Learned estimates of DFT results for possibly hypothetical materials

We ran ML-r²SCAN on amorphous Co60Nb22Mg18 oxide (remark: a learned potential made the glass) and found that its static relative permittivity εr is 15.9.